Estimates, from a fitted model

Columns: ML-estimated Knoop hardness [GPa]; ML-estimated linear thermal expansion coefficient [ppm/K]; ML-estimated volume per atom [Å³]
Rb3Sb0.05As0.95 is 0.56, 39.7, 42.7
FeH2S2O8 is 3.42, 14.3, 11.20
Pr2TiZnO6 is 9.3, 10.4, 12.18
Ta3Ni5B2 is 13.4, 8.9, 11.49
Ni2CdGe0.59Sn0.41Se4 is 2.62, 12.1, 21.1
La1.75Ce5.25Zn6 is 1.53, 13.7, 26.5
Rh0.8Ir0.2B2 (Pmmn) is 16.5, 8.0, 9.04
Rb3AuS2 is 0.64, 31.1, 35.2